Properties predicted by machine learning for known or invented materials:

Compound  Space group  System  Functional  Remark  Result
ScPrS$_3$  No. 62  V$_{S}$ center, in the growth limit that most favours this defect  ML-r2SCAN+rVV10 with HSE06 band edges  further charges may be stable  energy of defect formation with the Fermi level at the gap centre 0.5 eV
ordered Na$_{0.8}$Li$_{0.2}$F  No. 87  -  ML-r2SCAN+rVV10  -  shear modulus of elasticity 36 GPa
BaSr3Ru2  Cmcm  (170) surface  ML-r2SCAN  -  work function φ 2.4 eV
Zn$_{12}$VMg$_{10}$B$_8$  No. 215  -  ML-r2SCAN  -  shear modulus of elasticity 55 GPa